# Approximate values from a learned model for possibly hypothetical materials

With ML-r²SCAN+U+rVV10, we obtain for CsNaMnCl4 in P21/m a hole mass of 3.4 m0. With ML-r²SCAN, we obtain for BaInSiH in P3m1, trigonal (temperature: 300) an isotopically pure average lattice thermal conductivity at 300 K (r2SCAN, BTE) of 7.0 W/m-K. Calculations on YIn2Zn4 in P42/mnm, tetragonal with ML-r²SCAN yield an enthalpy of formation of -0.24 eV atom⁻¹. Calculations on SrNi2P4 in Fddd, orthorhombic with ML-r²SCAN yield an electron-phonon resistivity at 300 K of 42.5 micro-ohm cm. With ML-r²SCAN, we obtain for NbCu3Po4 in P-43m, cubic a r2SCAN electronic dielectric constant of 10.8. Calculations on KRbYTlCl6 in C2, monoclinic with ML-r²SCAN+rVV10 yield a hole mass of 3.7 m0. With ML-r²SCAN, we obtain for the (001) face of C7H11N3O5 in P21, monoclinic (from the bulk band edges) an IP of 6.29 eV. Calculations on BaZn3Ga4S10 in R3 with ML-r²SCANh yield an ε_∞ of 5.02. Calculations on the (010) surface of Nb5CuB3 in Cmcm with ML-r²SCAN yield a vacuum work function of 4.18 eV. Calculations on KRhTeO6 in P312, trigonal with ML-r²SCAN yield a m_e* of 14.8 m0. Calculations on Sb and Se on each other's sites in SbSe in P-3m1 (charge: 0) with ML-r²SCAN+rVV10 yield an E_f (close antisite pair) of 0.33 eV. Calculations on ScAl4N5 in P63mc with ML-r²SCAN yield an enthalpy of formation of -1.66 eV atom⁻¹.